According to ML-r2SCAN+rVV10, a cubic ScAs(100)/orthorhombic NbB(010) junction (remark: this method failed a lab check) has a work of separation W_sep of 2.82 J m⁻².
At the ML-DFT (r2SCAN) level, the (170) surface of Zr3NiC (Cmcm) shows a surface energy γ of 1.97 J m⁻².
At the ML-r2SCAN+rVV10 with HSE06 band edges level, perovskite GdScO3(100) grown on trigonal SiO2(01-11) (remark: 4f levels left out) shows a ΔEv (GdScO3 relative to SiO2) of 1.63 eV.
At the ML-r2SCAN+D3 level, a-Ga9Ge13Si7Te71 (at.%) (remark: a learned potential made the glass) shows a formation energy per atom (ΔEf) of -0.01 eV/atom.
At the ML-hybrid DFT (HSE06) level, K2Hg3Se4 (Ibam) shows a high-frequency relative permittivity of 5.77.
At the ML-DFT (r2SCAN) level, a (111)-oriented surface of calcium titanium vanadium nitride Ca2TiVN4 (P2_1/m) shows a surface energy γ of 1.13 J m⁻².
At the ML-r2SCAN, quasi-harmonic to first order level, the vanadium rhodium manganese silicide V2RhMnSi (R3m) shows a r²SCAN orientation-averaged coefficient of linear thermal expansion at room temperature of 8.4 ppm/°C.
At the ML-r2SCAN with hybrid band edges level, Ge covered by a-Sn0.9Hf0.1O1.22N0.52 (remark: a learned potential made the glass; this method failed a lab check) shows a conduction-edge offset (barrier for electrons) of -0.01 eV.
According to ML-DFT (r2SCAN), a dilute Pt solute in Pd (Im-3m) has a ΔH_sol (elemental solute reference) of -0.09 eV.
According to ML-DFT (r2SCAN), the Ta2Pb3Se3F22(40-1) surface (C2) has a surface energy γ of 0.18 J m⁻².
According to ML-r2SCAN+rVV10 with HSE06 band edges, TaS2/1L HfSe2 (remark: this method failed a lab check) has an n-type Schottky barrier of 1.14 eV.
At the ML-DFT (r2SCAN) level, the titanium molybdenum carbide TiMo3C4 (P31m) shows a shear modulus of 225 GPa.